Calculated results with some random noise added

approximate HSE06 gives Hf on In's site next to a vacancy of In in InGaZnO4 in P2/m (an ordered alloy) (remark: the host may rearrange around Hf_In–v_In(+1); Hf_In–v_In can rearrange into a lower defect; the host may rearrange around v_In(0)) an energy lowering upon pairing, Hf_In(+1) + v_In(0) → Hf_In–v_In(+1) of 0.43 eV.

approximate HSE06 predicts that C on Al's site next to Mg on Al's site in sapphire (Al2O3) has a (+3/+2) level measured from the valence band maximum of 0.39 eV.

approximate HSE06 gives Ga on Si's site next to interstitial O in 4H-SiC a transition level for +1/0 relative to the VBM of 0.57 eV.

approximate HSE06 gives Al atom at an interstitial site with charge +1 in hexagonal La2O3 (remark: The lowest form's or the saddle's largest moves, in the smaller cell and then in HSE06, add up to over 0.8 Å, so HSE06's value is less sure) a rate-limiting migration barrier (within the (0 0 1) plane) of 1.26 eV.

approximate HSE06 gives Ca at an Al site in wurtzite AlN a ε(0/-1) − E_V of 0.18 eV.

approximate HSE06 predicts that the Au_Si-Mn_i pair in diamond cubic Si in Fd-3m has a complex binding energy for total charge 0 of 1.81 eV.

approximate r2SCAN predicts that the interstitial Ag atom, q = +1 in ZnO (wurtzite) has a migration barrier (within the (0 0 1) plane) of 0.71 eV.

approximate r2SCAN gives Co(i) with charge +1 in wurtzite GaN (unpaired electrons: 2) a kinetic barrier to long-range diffusion (within the (0 0 1) plane) of 1.87 eV.

approximate HSE06 gives the V_P-H_i pair in zinc-blende GaP in F-43m (remark: v_P–H_i can rearrange into a lower defect; v_P can rearrange into a lower defect) a binding energy (positive if they attract) (Fermi level at mid-gap) of 2.05 eV.

approximate HSE06 gives substitutional La on the Zr site with Cl on the O sublattice as its nearest neighbour in m-ZrO2 a E_B (neutral) of 4.87 eV.

approximate r2SCAN gives interstitial Ni atoms with charge 0 in Si2N2O in Cmc21 (orthorhombic) a long-range migration barrier (along [0 0 1]) of 0.76 eV.

approximate HSE06 predicts that Fe atom at an interstitial site with charge +2 in GeO2 (α-quartz, unpaired electrons: 4) has a migration barrier (along [0 0 1]) of 0.26 eV.

approximate HSE06 gives a vacant Ga site with S on the O sublattice as its nearest neighbour in β-Ga2O3 (remark: S_O–v_Ga can rearrange into a lower defect; v_Ga can rearrange into a lower defect) a binding energy (positive if they attract) (S_O(0) + v_Ga(0) → S_O–v_Ga(0)) of 3.7 eV.

approximate HSE06 gives the P-on-Te substitution immediately neighbouring Al substituting for Zn in ZnTe in F-43m a complex binding energy with E_F at the conduction band's bottom of 0.53 eV.

approximate r2SCAN gives C(i) in the 0 charge state in In0.5Ga0.5As, with In and Ga in alternate (001) planes (the real alloy is mostly random) (unpaired electrons: 2) (remark: The search reached its limit of time before it had tried every likely hop, so a lower path is likelier than usual; In r2SCAN, with 0 unpaired electrons, a form that isn't compact lies up to 0.2 eV below the one that the barrier counts from; In r2SCAN, at the highest saddle, a mostly filled level lies 0.22 eV above the host's conduction edge, so with that method's gap the defect may not hold this charge there; In HSE06 the form with 0 unpaired electrons is 0.08 eV lower, and its own barrier is 0.68 eV) a rate-limiting migration barrier (within the (0 0 1) plane) of 0.72 eV.

approximate HSE06 gives the Cd_In-V_P complex in zinc-blende InP a binding energy when E_F lies at mid-gap of 0.76 eV.

approximate HSE06 predicts that the Se_S-Ta_Mo pair in molybdenite (MoS2) in P63/mmc has a E_B (neutral) of -0.19 eV.

approximate HSE06 predicts that silicon on the carbon site next to an extra, interstitial hydrogen atom in diamond (remark: Si_C–H_i(0) is lower with its parts further apart) has a transition level above valence band (+1/0) of 1.99 eV.

approximate HSE06 predicts that Al on Y's site next to interstitial O in bixbyite Y2O3 has a binding energy at E_F = the host's own trapped hole's level of 0.31 eV.

approximate HSE06 gives a nearest-neighbor pair of a Nb atom occupying a Hf site and a La atom occupying a Hf site in monoclinic HfO2 a E_B (neutral) of 2.82 eV.

approximate HSE06 gives Al on Sc's site next to N on O's site in cubic Sc2O3 a binding energy (positive if they attract) (Al_Sc(0) + N_O(+2) → Al_Sc–N_O(+2)) of 0.86 eV.

approximate HSE06 gives the Al_Zr-N_O complex in Hf0.5Zr0.5O2 in hafnia's polar orthorhombic form, with Hf and Zr in alternate (001) planes a binding energy (positive if they attract) (Al_Zr(-1) + N_O(+2) → Al_Zr–N_O(+1)) of 1.66 eV.

approximate HSE06 predicts that the nearest-neighbour configuration of F occupying one O site and S substituting for O in alpha-quartz SiO2 in P3221 has a binding energy (positive if they attract) (Fermi level at the conduction band's bottom) of 0.64 eV.

approximate HSE06 hybrid DFT gives vanadium diffusing interstitially in ordered zinc-blende Si0.5Ge0.5 (q = 0, unpaired electrons: 1) (remark: If the spin changes on the way, to 5 unpaired electrons, the barrier in r2SCAN could be as low as 0.89 eV; If the spin changes on the way, to 5 unpaired electrons, the barrier in HSE06 could be as low as 0.68 eV; If the spin changes on the way, to 3 unpaired electrons, the barrier in r2SCAN could be as low as 1.07 eV; If the spin changes on the way, to 3 unpaired electrons, the barrier in HSE06 could be as low as 0.86 eV) an energy barrier for three-dimensional migration of 1.6 eV.